Compound; Space group; Functional; Result
hexagonal BaSiGeS; P-6m2; ML-r2SCAN+rVV10, from the Fermi surface; mean plasma frequency 3.3 eV
tetragonal Al2Ag9Sr; P4/mmm; ML-DFT-r2SCAN; plasma frequency 5.6 eV
tetragonal Al2InPt9; P4/mmm; ML-DFT-r2SCAN; plasma frequency 4.3 eV
orthorhombic SnAcSb2; Pbcm; ML-r2SCAN, from the Fermi surface; mean plasma frequency 3.1 eV
ZrMnNiSn2; I-4m2; ML-DFT-r2SCAN; plasma frequency 2.7 eV
orthorhombic Al2CoTi; Cmcm; an ML model of the bands' velocities (r2SCAN, with PBEsol's spin-orbit correction); plasma energy in r2SCAN 3.2 eV
Ta21Co2Ag3S6O24; P63/mmc; ML-DFT-r2SCAN; plasma frequency 1.5 eV
Ti3Mn2K; P4/mmm; ML-DFT-r2SCAN; plasma frequency 2.9 eV